# A fitted model's guesses for real and hypothetical materials

With ML-r²SCAN, we obtain for Au2Al4O8(O2) (space group Pnnm) a gap slope with pressure of 6 meV/GPa.
With ML-r²SCAN+rVV10, we obtain for KSrAsS4 (space group Pnma) a gap slope with pressure of -78 meV/GPa.
With ML-r²SCAN, we obtain for Li3IrH4 (space group Cmcm) a gap slope with pressure of -15 meV/GPa.
Calculations on AuInP2 (space group P-421m) with ML-r²SCAN+rVV10 yield a gap slope with pressure of 43 meV/GPa.
Calculations on GdAlGe2O7 (space group P21/c) with ML-r²SCAN yield a gap slope with pressure of 31 meV/GPa.
With ML-r²SCAN, we obtain for monoclinic HfZr4Ag4PbS4O8 (space group P21/c) a gap slope with pressure of 5 meV/GPa.
With ML-r²SCAN, we obtain for orthorhombic Mg2ZnIn2S5 (space group Aea2) a gap slope with pressure of 22 meV/GPa.
With ML-r²SCAN, we obtain for triclinic Li4MnGaH9 (space group P-1) a gap slope with pressure of -23 meV/GPa.
Calculations on BiRuTe (space group P21/c) with ML-r²SCAN yield a gap slope with pressure of 11 meV/GPa.
With ML-r²SCAN, we obtain for cubic Ag3VSe4 (space group P-43m) a gap slope with pressure of 33 meV/GPa.
Calculations on monoclinic Ba3SrCa8Cr4O24 (space group P21/c) with ML-r²SCAN yield a gap slope with pressure of -12 meV/GPa.
Calculations on rhombohedral AgHf2(AsO4)3 (space group R-3c) with ML-r²SCAN yield a gap slope with pressure of 4 meV/GPa.
With ML-r²SCAN+rVV10, we obtain for monoclinic C10O4F2 (space group P21/c) a gap slope with pressure of -101 meV/GPa.
Calculations on trigonal Ca10(O2)(PO4)6 (space group P-3) with ML-r²SCAN yield a gap slope with pressure of 16 meV/GPa.
With ML-r²SCAN+U+rVV10, we obtain for monoclinic C2H7MnCl8P (space group P21/c) a gap slope with pressure of -85 meV/GPa.
With ML-r²SCAN, we obtain for trigonal BaZnAs2O5 (space group P3221) a gap slope with pressure of -18 meV/GPa.
Calculations on tetragonal ZnCr2Te2S8 (space group I4122) with ML-r²SCAN yield a gap slope with pressure of -4 meV/GPa.
Calculations on La2Ag2O2TeSe (space group P4mm) with ML-r²SCAN yield a gap slope with pressure of 42 meV/GPa.
Calculations on monoclinic Ni2ScNbO6 (space group C2) with ML-r²SCAN+U yield a gap slope with pressure of -7 meV/GPa.
With ML-r²SCAN+rVV10, we obtain for Cs5P5Se12 (space group P-4) a gap slope with pressure of -91 meV/GPa.
With ML-r²SCAN+U, we obtain for tetragonal Si5O4Se6 (space group I-4) a gap slope with pressure of -89 meV/GPa.
With ML-r²SCAN+rVV10, we obtain for monoclinic Ba6BiSb2As (space group P21/c) a gap slope with pressure of 5 meV/GPa.
With ML-r²SCAN, we obtain for ScBF4 (space group I-42m) a gap slope with pressure of 23 meV/GPa.
Calculations on orthorhombic C4H7BrN2Na2O4S (space group Imma) with ML-r²SCAN+rVV10 yield a gap slope with pressure of -75 meV/GPa.